ML estimates for known or invented materials

Calculations on HfAlCo₂SbO₉ (R3m) with ML-r2SCAN+U (remark: without LO-TO splitting) yield a highest Γ-point phonon frequency of 808 cm-1.
Calculations on Hf(TeO₃)₂ (P2₁) with ML-r²SCAN (remark: without LO-TO splitting) yield a highest Γ-point phonon frequency of 853 cm-1.
Calculations on pyrochlore AgSbO₃ with ML-r²SCAN (remark: without LO-TO splitting) yield a highest Γ-point phonon frequency of 815 cm-1.
Calculations on Rb4PbO4 (P-1) with ML-r²SCAN (remark: without LO-TO splitting) yield a highest Γ-point phonon frequency of 557 cm-1.
With ML-r2SCAN+U, we obtain for Ca2Ni2OF6 (Fd-3m) (remark: without LO-TO splitting) a highest Γ-point phonon frequency of 539 cm-1.
Calculations on TiPdGe (F4̄3m) with ML-r²SCAN (remark: without LO-TO splitting) yield a highest Γ-point phonon frequency of 248 cm-1.
With ML-r²SCAN, we obtain for SrNb₂O₆ (Pnma) (remark: without LO-TO splitting) a highest Γ-point phonon frequency of 897 cm-1.
With ML-PBEsol+U, we obtain for Bi2CoSnO6 (R-3m) (remark: without LO-TO splitting) a highest Γ-point phonon frequency of 631 cm-1.
Calculations on FrKSnTeS2 (P4/nmm) with ML-r2SCAN+rVV10 (remark: without LO-TO splitting) yield a highest Γ-point phonon frequency of 351 cm-1.
With ML-r²SCAN, we obtain for CsC₂AsH₆S₂ (P2₁) (remark: without LO-TO splitting) a highest Γ-point phonon frequency of 3217 cm-1.
With ML-r2SCAN+rVV10, we obtain for BScO₃ (P2₁/c) (remark: without LO-TO splitting) a highest Γ-point phonon frequency of 1339 cm-1.
With ML-r2SCAN+rVV10, we obtain for Nd₂OS₂ (Pnma) (remark: without LO-TO splitting) a highest Γ-point phonon frequency of 509 cm-1.
With ML-r²SCAN, we obtain for YVPt₂Sn₂ (Pmn2₁) (remark: without LO-TO splitting) a highest Γ-point phonon frequency of 235 cm-1.
With ML-r²SCAN, we obtain for K3NaTl4O8 (P-1) (remark: without LO-TO splitting) a highest Γ-point phonon frequency of 483 cm-1.
With ML-r2SCAN+U, we obtain for Y₂MgNiO₆ (R3̄) (remark: without LO-TO splitting) a highest Γ-point phonon frequency of 690 cm-1.
With ML-r²SCAN, we obtain for ordered Al₀.₈In₀.₁Ga₀.₁N (I4̄) (remark: without LO-TO splitting) a highest Γ-point phonon frequency of 771 cm-1.